Approximate values from a learned model (not simulated directly).

| Compound | Space group | Functional | Remark | Predicted band gap E_g [eV] |
|---|---|---|---|---|
| Be2Zn2Te3Se | Pmm2 | ML-HSE06 hybrid DFT | - | 2.51 |
| zinc metaarsenite (ZnAs2O4) | P42/m | ML-HSE06 hybrid DFT | - | 4.78 |
| Sr2IrAuB | P1 | ML-HSE06 hybrid DFT | - | 0.00 |
| Cs6OTe2 | P-3m1 | ML-HSE06 hybrid DFT | - | 2.59 |
| Mg2Si6Bi12Pd | P1 | ML-HSE06 hybrid DFT | - | 0.00 |
| Mn2CuSe4 | P-1 | ML-HSE06+D3 | - | 0.00 |
| Sr2LiNdZrSnO8 | P4/nmm | ML-HSE06 hybrid DFT | 4f levels left out | 5.05 |
| Gd6BeI12 | P63/mmc | ML-evGW0 | - | 1.21 |
| NaLa(SeO3)2 | P21/c | ML-HSE06 hybrid DFT | - | 5.53 |
| SrYAuS3 | Cmcm | ML-G0W0 with spin-orbit coupling | - | 2.77 |
| Hf2Sb3Te | P4mm | ML-HSE06 hybrid DFT | - | 0.00 |
| Li3CaZn2F9 | P-3m1 | ML-HSE06 hybrid DFT | - | 7.49 |
| KBiMgS3 | P21/m | ML-HSE06 hybrid DFT | - | 2.73 |
| Cs2UPuTe4 | P2/m | ML-HSE06 hybrid DFT | - | 0.77 |
| In2WO7 | P-1 | ML-GW (G0W0 from r2SCAN) | - | 3.73 |
| Ca2LaCo2TcTe2O14 | P21/c | ML-HSE06 hybrid DFT | - | 2.50 |
| LiAlZrO4 | Pnma | ML-GW (G0W0 from r2SCAN) | - | 6.83 |
| CaInAlO4 | P21/c | ML-HSE06 hybrid DFT | - | 4.39 |
| K2MgNp2Se6 | C2/m | ML-HSE06 hybrid DFT | - | 2.30 |
| SrHClF2 | P21/m | ML-HSE06 hybrid DFT | - | 7.14 |
| CaReO3 | P21/c | an ML model of an optimally tuned hybrid with spin-orbit coupling | - | 2.31 |
| K2Na2ZnAs2 | R-3m | ML-HSE06 hybrid DFT | - | 1.31 |
| AgHgCdInS4 | P-1 | ML-HSE06 hybrid DFT | - | 1.37 |
| RbIn2GaF8 | I4/m | ML-HSE06 hybrid DFT | - | 3.99 |
| LiH2C5O4 | P-1 | ML-HSE06 hybrid DFT | - | 4.02 |
| NdAuSb2 | P4/nmm | ML-HSE06 hybrid DFT | 4f levels left out | 0.00 |
| VRuO4 | I41md | ML-HSE06 hybrid DFT | - | 0.86 |
| K2RbTe3H3O9 | P-1 | ML-HSE06 hybrid DFT | - | 4.77 |
| BaAlBr5 | Pbcm | ML-HSE06 hybrid DFT | - | 5.21 |
| Ac3Zr2Sc3Al2O16 | Cmcm | ML-HSE06 hybrid DFT | - | 5.29 |
| Cs6GaP3 | I-42d | ML-HSE06 hybrid DFT | - | 1.21 |
| Li5Mg5Al3Ga2P10 | P-1 | ML-HSE06 hybrid DFT | - | 2.10 |